Rough figures, taken from calculations and perturbed at random

F on O's site next to a vacancy of Hf in HfO2 (Pca21) was studied in approximate HSE06 (remark: F_O–v_Hf can rearrange into a lower defect), where its transition level above valence band (-1/-3) equals 1.76 eV.